Surrogate-model predictions

{"compound": "monoclinic HfO2", "space_group": "P21/c", "system": "vacant Hf site beside La substituting for Hf", "method": "surrogate HSE06", "binding energy (positive if they attract) (Fermi level at the host's own trapped hole's level) [eV]": 0.36}